Estimated by a model fitted to DFT

{"formula": "zirconium orthosilicate", "sg": "I41/amd", "case": "vacancy-assisted diffusion of substitutional sulfur on oxygen sites, zircon-type, q=+2", "xc": "estimated DFT-HSE06", "migration barrier [eV]": 2.36}
{"formula": "stannic oxide", "sg": "P42/mnm", "case": "germanium hopping between interstitial positions, rutile, q=0", "xc": "estimated DFT-HSE06", "migration barrier [eV]": 0.61}
{"formula": "SiC", "sg": "F-43m", "case": "Hf migration by the interstitial mechanism, 3C, charge 0", "xc": "estimated DFT-HSE06", "migration barrier [eV]": 1.71}
{"formula": "hafnia", "sg": "P21/c", "case": "nitrogen hopping between interstitial positions, monoclinic, q=-3", "xc": "surrogate DFT-r2SCAN", "migration barrier [eV]": 2.28}
{"formula": "titania", "sg": "I41/amd", "case": "tungsten hopping between interstitial positions, anatase, q=+2", "xc": "ML-estimated DFT-r2SCAN", "migration barrier [eV]": 1.74}
{"formula": "boron nitride", "sg": "F-43m", "case": "selenium hopping between interstitial positions, zinc-blende, q=-2", "xc": "ML-DFT-HSE06", "migration barrier [eV]": 2.93}
{"formula": "scandia", "sg": "Ia-3", "case": "vacancy-assisted diffusion of substitutional chlorine on oxygen sites, bixbyite, q=+1", "xc": "ML-estimated DFT-r2SCAN", "migration barrier [eV]": 2.97}
{"formula": "Au", "sg": "Fm-3m", "case": "Sn migration by the vacancy mechanism, fcc, on Au's site, paired with a vacancy of Au", "xc": "ML-estimated DFT-r2SCAN", "migration barrier [eV]": 0.66}
{"formula": "zinc telluride", "sg": "F-43m", "case": "cobalt hopping between interstitial positions, zinc-blende, q=-1", "xc": "estimated DFT-r2SCAN", "migration barrier [eV]": 0.56}
{"formula": "calcium fluoride", "sg": "Fm-3m", "case": "tin hopping between interstitial positions, fluorite-type, q=0", "xc": "ML-predicted DFT-r2SCAN", "migration barrier [eV]": 0.82}
{"formula": "aluminum arsenide", "sg": "F-43m", "case": "selenium hopping between interstitial positions, zinc-blende, q=+2", "xc": "ML-DFT-r2SCAN", "migration barrier [eV]": 1.31}
{"formula": "beryllia", "sg": "P63mc", "case": "indium hopping between interstitial positions, wurtzite, q=+1", "xc": "ML-DFT-r2SCAN", "migration barrier [eV]": 1.08}
{"formula": "ordered Hf0.5Zr0.5O2", "sg": "Pc", "case": "iodine hopping between interstitial positions, ordered ferroelectric, q=+1", "xc": "ML-DFT-r2SCAN", "migration barrier [eV]": 1.04}
{"formula": "zinc(II) selenide", "sg": "F-43m", "case": "phosphorus hopping between interstitial positions, zinc-blende, q=-1", "xc": "surrogate DFT-r2SCAN", "migration barrier [eV]": 0.89}
{"formula": "Al2O3", "sg": "C2/m", "case": "Nb migration by the vacancy mechanism, θ-phase, on Al's site, paired with a vacancy of Al, charge -2", "xc": "ML-DFT-r2SCAN", "migration barrier [eV]": 2.76}
{"formula": "cadmium telluride", "sg": "F-43m", "case": "helium hopping between interstitial positions, zinc-blende, q=0", "xc": "surrogate DFT-HSE06", "migration barrier [eV]": 0.5}
{"formula": "ordered In0.5Ga0.5As", "sg": "P-4m2", "case": "iron hopping between interstitial positions, ordered zinc-blende, q=0", "xc": "ML-predicted DFT-HSE06", "migration barrier [eV]": 0.37}
{"formula": "lithium tantalate", "sg": "R3c", "case": "ruthenium hopping between interstitial positions, rhombohedral, q=+2", "xc": "surrogate DFT-r2SCAN", "migration barrier [eV]": 2.31}
{"formula": "tungsten diselenide", "sg": "P63/mmc", "case": "arsenic hopping between interstitial positions, bulk 2H, q=0", "xc": "estimated DFT-HSE06", "migration barrier [eV]": 0.81}
{"formula": "MoS2", "sg": "P63/mmc", "case": "Al migration by the interstitial mechanism, bulk 2H, charge +3", "xc": "ML-DFT-HSE06", "migration barrier [eV]": 1.19}
{"formula": "titanium monocarbide", "sg": "Fm-3m", "case": "vacancy-assisted diffusion of substitutional tungsten on carbon sites, rock-salt", "xc": "ML-DFT-r2SCAN", "migration barrier [eV]": 4.56}
{"formula": "indium(III) phosphide", "sg": "F-43m", "case": "vacancy-assisted diffusion of substitutional chlorine on phosphorus sites, zinc-blende, q=+1", "xc": "estimated DFT-r2SCAN", "migration barrier [eV]": 2.17}
{"formula": "SnO", "sg": "P4/nmm", "case": "Mg migration by the interstitial mechanism, tetragonal, charge +2", "xc": "surrogate DFT-r2SCAN", "migration barrier [eV]": 0.69}
{"formula": "lanthana", "sg": "P-3m1", "case": "vacancy-assisted diffusion of substitutional bromine on oxygen sites, hexagonal, q=+1", "xc": "ML-DFT-r2SCAN", "migration barrier [eV]": 2.74}